Wherever a method is named below, the value is a machine-learned estimate of what it would give, not a calculation or measurement. Some random noise has been added.

If you need the work of adhesion (energy per area to part the interface into relaxed surfaces, leaving the impurity where the energy is lower) for the Au(001)-on-IrSi(011) (MnP structure) interface carrying 1.2e15 atoms/cm² of O (remark: this method has passed no lab check, and failed one on pairs that react), ML-predicted r2SCAN+rVV10 gives 0.98 J/m2.
For reference, the ML-predicted r2SCAN+rVV10 work of adhesion (energy per area to part the interface into relaxed surfaces, leaving the impurity where the energy is lower) for the Pt(111)/RuO2(110) (rutile structure) interface after the addition of F at 11.5 atoms per nm² (remark: this method has passed no lab check, and failed one on pairs that react) is about 1.6 J/m2.
This section concerns Au(001) on β-YF3-type YF3(111) with 0.60 ML of P trapped beneath the film (remark: this method failed a lab check: a work of adhesion's change between two substrates), whose relaxed interfacial work of separation in ML-predicted r2SCAN+rVV10 is about 0.4 J/m2.
This section concerns the interface between Mg(0001) and Ti2N(111) (anti-rutile structure) containing a sheet density of 1.1e15 Zr atoms per cm² (remark: not checked against measurements), whose interfacial work of separation (both surfaces relaxed, impurity retained by the one that binds it more strongly) in ML-predicted r2SCAN is 2.03 J/m2.
In the ML-predicted r2SCAN description of TiN(001) on Ti-ended TiB2(0001) (aluminium diboride structure) with a sheet density of 9.5e14 O atoms per cm² trapped beneath the film (remark: not checked against measurements), the interfacial work of separation (both surfaces relaxed, impurity retained by the one that binds it more strongly) is 1.2 J/m2.
The value we adopt for the ML-predicted r2SCAN+rVV10 work of separation of Bi(0001) deposited over an amount of B equivalent to 0.57 ML on molybdenum disilicide-type MoSi2(110) (remark: this method has passed no lab check, and failed one on pairs that react) is about 1.1 J/m2.
